## Zn3OS2 (space group Cc)
ML-HSE06 hybrid DFT results
density: 4.6 g/cm³

## La2SiSe4(CN2) (space group P21/c)
ML-r2SCAN meta-GGA results
vibrational free energy (100 K): 51 meV/atom